Please note that all values here are machine-learned estimates of the indicated method's results, not actual calculations or measurements. Some random noise has been added.

Note that the ML-predicted r2SCAN segregation energy per atom (most stable interface position minus a position inside the semiconductor) for a substitutional As atom at the SiGe(110) face beneath a layer of Hf5Ga3 (relaxed from COD 1523286) (remark: an idealized interface) is -0.94 eV.
Question: For Ga substituting for Ge at the interface between C49-TiSi2 and Ge(001) (remark: an idealized interface), what is the segregation energy (best interface site versus semiconductor bulk, negative values favour pile-up) in ML-predicted r2SCAN? Answer: -1.0 eV.
At the ML-predicted r2SCAN level, the dopant segregation energy for B on a host lattice site located at the Ge(001)/Pd boundary (remark: an idealized interface) is -0.46 eV.
Based on ML-predicted r2SCAN, the segregation energy for the HfZn2/Si(001) heterointerface hosting interstitial Mn (remark: an idealized interface) is estimated at -2.3 eV.
[ML-predicted r2SCAN] The segregation energy for the Sb_Si substitutional defect at an interface site in the Pt5Ga3 (relaxed from COD 1523253)/Si(001) stack (remark: an idealized interface) is -1.0 eV.
Within the ML-predicted r2SCAN approximation, the segregation energy (negative when the best interface site is more stable than a site inside the semiconductor) for Pt at an interstitial site at the NiSi2 (fluorite type)/Ge(111) interface (remark: an idealized interface) takes the value -0.5 eV.
Within ML-predicted r2SCAN, the dopant segregation energy (best interface site relative to the semiconductor interior, negative if the interface is preferred) for the Mo/Ge(110) interface with the Sc interstitial (remark: an idealized interface) comes to -2.5 eV.
Q: What is the ML-predicted r2SCAN best-site segregation energy for LaSn3 on Si(110) with interstitial Zr at the interface (remark: an idealized interface)? A: -2.1 eV.
Result for Cr at an interstitial site placed at the PdCu3-on-Si(111) interface (remark: an idealized interface), ML-predicted r2SCAN level, interface segregation energy (lowest-energy interface site minus semiconductor bulk site): -1.60 eV.
For In occupying one Ge site at the interface of Ge(001) with an overlayer of ZrSi2 (remark: an idealized interface), the ML-predicted r2SCAN best-site segregation energy is -1.3 eV.
This section concerns substitutional N on the Si site at the buried interface of Ta5Si3 (relaxed from COD 1528331)-covered Si(111) (remark: an idealized interface), whose interface segregation energy (referenced to the dopant inside the semiconductor, negative if the best interface site attracts it) in ML-predicted r2SCAN is -2.8 eV.
For the Zn-on-Si substitution at the boundary between SiGe(110) and a film of Ir (remark: an idealized interface), we find the ML-predicted r2SCAN segregation energy (final minus initial energy as the dopant leaves the semiconductor interior for the best interface site) to be about -1.0 eV.
With exchange and correlation described by ML-predicted r2SCAN, the best-site segregation energy for an extra Ru atom between lattice sites at the buried interface of Pt2Ge-covered Si(001) (remark: an idealized interface) is about -2.6 eV.
